# A fitted model's guesses for materials that may not exist (not calculations)

Q: What does ML-r2SCAN+rVV10 give for Si10H12N4O (P2/c)?
A: The electron effective mass is 1.67 m_e.

Task: estimate the ML-r2SCAN+U result for MnScF7 (P21).
Answer: electron effective mass 4.9 m_e

Q: What does ML-r²SCAN give for MgGaRhO4 (Imma)?
A: The electron effective mass is 0.59 m_e.

Q: What does ML-r2SCAN+rVV10 give for Rb2ZrBr4F2 (C2/m)?
A: The electron effective mass is 2.33 m_e.

Q: What does ML-r²SCAN give for Rb3AuIn4 (Pmmn)?
A: The electron effective mass is 0.41 m_e.

Q: What does ML-r2SCAN+rVV10 give for KTlNpTe3 (Cmcm)?
A: The electron effective mass is 4.1 m_e.

Q: What does ML-r²SCAN give for PbSi2O5 (Pnma)?
A: The electron effective mass is 0.93 m_e.

Q: What does ML-r²SCAN give for Rb2KAgF6 (I4/m)?
A: The electron effective mass is 9.3 m_e.

Task: estimate the ML-r²SCAN result for K2NaRuO5 (P31).
Answer: electron effective mass 13.3 m_e

Q: What does ML-r2SCAN+rVV10 give for MnSnS2O (P-1)?
A: The electron effective mass is 0.54 m_e.

Q: What does ML-HSE06 with spin-orbit coupling where it matters, over all directions give for Ba2YInTe5 (Cmc21)?
A: The electron effective mass is 0.264 m_e.

Task: estimate the ML-r2SCAN+rVV10 result for Rb3HTe (Pm-3m).
Answer: electron effective mass 0.48 m_e

Task: estimate the ML-r²SCAN result for Si5O4N4 (Pca21).
Answer: electron effective mass 0.54 m_e

Task: estimate the ML-r2SCAN+rVV10 result for Ag2MoSe4 (I-42m).
Answer: electron effective mass 1.48 m_e

Q: What does ML-r2SCAN+U give for Ba2NpVO6 (Fm-3m)?
A: The electron effective mass is 4.1 m_e.

Q: What does ML-r²SCAN give for CaCdH2Cl2 (Ibam)?
A: The electron effective mass is 0.57 m_e.

Q: What does ML-r²SCAN give for SrGaGeH (P3m1)?
A: The electron effective mass is 0.201 m_e.

Q: What does ML-r2SCAN+U give for KMnF3 (I4/mcm)?
A: The electron effective mass is 0.52 m_e.

Task: estimate the ML-r2SCAN+rVV10 result for Ta4Cd2SnF27 (C2/m).
Answer: electron effective mass 11.5 m_e

Q: What does ML-r2SCAN+rVV10 give for BaAg2TeSe (P3m1)?
A: The electron effective mass is 0.166 m_e.

Task: estimate the ML-r2SCAN+rVV10 result for Rb2Ca6AgAu3F24 (P-1).
Answer: electron effective mass 12.5 m_e

Q: What does ML-r2SCAN+U give for MnAu2F8 (Im-3m)?
A: The electron effective mass is 0.87 m_e.

Q: What does ML-r2SCAN+U+rVV10 give for Cs3MnBr5 (I4/mcm)?
A: The electron effective mass is 7.9 m_e.

Q: What does ML-r²SCAN give for BaSiH (R-3m)?
A: The electron effective mass is 0.39 m_e.